Estimates, from a fitted model

Table. ML-estimated melting temperature [kelvin].
YbHO2 is 1700
BiS24I3 is 490
RbTcS4 is 860
In2Ag2TeS3 is 1200
SeB2 is 1700
Rb3NdF6 is 1300
BaTl4Br6 is 720
Ho2Mg17 is 990
MoW2Se2S4 is 1500
FCl is 180
Rh0.06Co0.94Si2.33 is 1500
IrI3 is 830
Ge4F10 is 490
Au3Se5 is 790
Br3OV is 390
Fe5NO10 is 1400